Surrogate-model predictions

{"formula": "P63/mmc AuSn(10-11) on Im-3m Cr(100)", "xc": "surrogate r2SCAN+rVV10", "work of separation W_sep [J/m^2]": 2.7}
{"formula": "ZrRh3(100) [Pm-3m] on TbZn(100) [Pm-3m]", "xc": "surrogate r2SCAN+rVV10", "work of separation W_sep [J/m^2]": 4.5}
{"formula": "SrSb2O6(11-20) [P-31m] on Sr2Si(100) [Pnma]", "xc": "surrogate r2SCAN+rVV10", "work of separation W_sep [J/m^2]": 2.2}
{"formula": "V(100) [Im-3m] on Ni3S2(21-31) [R32]", "xc": "surrogate r2SCAN+rVV10", "work of separation W_sep [J/m^2]": 4.2}
{"formula": "CoGe2(111) [Cmce] on Ni2Si(001) [Pnma]", "xc": "surrogate r2SCAN+rVV10", "work of separation W_sep [J/m^2]": 2.9}
{"formula": "YSb(100) [Fm-3m] on Mg3NF3(100) [Pm-3m]", "xc": "surrogate r2SCAN+rVV10", "remark": "this method failed a lab check: work of separation", "work of separation W_sep [J/m^2]": 1.3}
{"formula": "NbFeSb(110) [F-43m] on Ge3N4(10-10) [P31c]", "xc": "surrogate r2SCAN+rVV10", "work of separation W_sep [J/m^2]": 2.9}
{"formula": "Cmcm ZrSi2(010) on I4/mmm Ba2ZrS4(001)", "xc": "surrogate r2SCAN+rVV10", "remark": "this method failed a lab check: work of separation", "work of separation W_sep [J/m^2]": 1.4}